Output of a DFT surrogate for possibly hypothetical materials (not simulated directly)

Formula  Space group  Functional  Threshold energy for direct absorption of 1 per micrometer [eV]
Cs₂P₂Th  P3̄m1  ML-r²SCAN shifted to the HSE06 gap  1.84